Approximate values: calculated results with some random noise added.

The valence band offset E_v(MoTe2) − E_v(PtTeSe) for a vertical PtTeSe/MoTe2 heterostructure of monolayers (remark: this method failed a lab check: barrier for holes), according to approximate r²SCAN+rVV10 with HSE06 band edges, is about 0.3 eV.
System: the Si/amorphous Ti0.50Si0.50 interface (sample 9) with Sn in place of Si at site 4 of layer 2 (neighboring atoms: 2 Ti and 4 Si); functional: approximate r²SCAN (VASP, relaxed); change in n-type Schottky barrier height: 0.14 eV.
For the N_O–N_O pair in zircon-type HfSiO4, the pair binding energy (N_O⁺ + N_O⁺ ⇌ (N_O-N_O)²⁺, isolated defects minus complex) at the approximate PBE0 level of theory is about 3.58 eV.
Approximate r²SCAN pair binding energy (Hf_Ge⁰ + N_O⁻ ⇌ (Hf_Ge-N_O)⁻, isolated defects minus complex) for the N_O–Hf_Ge pair in alpha-quartz GeO2: -0.09 eV.
Within the approximate HSE approximation, the migration barrier along [0 0 1] for titanium interstitial migration in SnO2 (P42/mnm, tetragonal, rutile, triply positive, unpaired electrons: 1) (remark: At the lowest form or the saddle a carrier is only weakly bound, and spreads over much of the supercell) takes the value 0.57 eV.
Going by approximate r²SCAN, the band offset shift (GaAs − Ge) for substitutional Si on the Ge site at the GaAs/Ge(001) interface (1.55×10¹⁴/cm²) should be about -0.05 eV.
For the point defect C_O in monoclinic HfO2 (P21/c, monoclinic), we find the approximate HSE metastable (3+/2+) level relative to the valence band maximum to be 3.3 eV.
The predicted conduction band offset E_c(BN) − E_c(SrZn2As2) for F-43m BN(110) on a P-3m1 SrZn2As2(0001) substrate, using approximate r²SCAN+rVV10 with HSE06 band edges, is about 1.86 eV.
For the N_O–Ag_Zn pair in zincite (ZnO), approximate r²SCAN gives the pair binding energy (Ag_Zn⁻ + N_O⁰ ⇌ (Ag_Zn-N_O)⁻, isolated defects minus complex) as 0.6 eV.
Modelling the H_i–F_O pair in cubic Y2O3 (Ia-3, cubic) with approximate r²SCAN, one finds that the metastable (+/0) level relative to the valence band maximum is 0.7 eV.
Going by approximate r²SCAN+rVV10 with HSE06 band edges, the conduction band offset E_c(Si3N4) − E_c(GdScO3) for P31c Si3N4(10-10) on a Pnma GdScO3(100) substrate (remark: 4f levels left out) should be about 1.60 eV.
Approximate r²SCAN puts the ΔE_m for 3D migration for sulfur interstitial migration in ZnO (P63mc, hexagonal, wurtzite, net charge 0) at about 1.01 eV.
For the ΔE_m for 3D migration for zinc interstitial migration in Ge (Fd-3m, cubic, diamond-cubic, doubly positive), the approximate r²SCAN value is 0.01 eV.
Applied to the V_Sb–Si_Sb pair in zinc-blende GaSb (F-43m, cubic) (remark: Si_Sb–v_Sb can rearrange into a lower defect), approximate HSE gives the metastable (0/-) level's depth below the conduction band minimum as 0.14 eV.
Our approximate HSE estimate of the ΔE_m for 3D migration for hafnium interstitial migration in C (Fd-3m, cubic, diamond-cubic, singly positive, unpaired electrons: 1) (remark: In r2SCAN a form with the displaced host atom further from the guest, or the host further rearranged, lies up to 1.2 eV below the lowest compact form) is 2.31 eV.
For a system consisting of Ru migration by the interstitial mechanism in SiC (P63mc, 4H, charge 0), the approximate HSE migration energy barrier E_m parallel to the (0 0 1) plane is about 1.5 eV.
Our approximate HSE estimate of the ΔE_m for 3D migration for palladium interstitial migration in SrTiO3 (I4/mcm, tetragonal, tetragonal, doubly positive) is about 3.0 eV.
The approximate LDA (Quantum ESPRESSO, on a learned potential's structure, mesh ang: 32) E_seg per defect for the O-doped Mo Σ3(112) grain boundary (interstitial site 2, 3-fold supercell) is -1.20 eV.
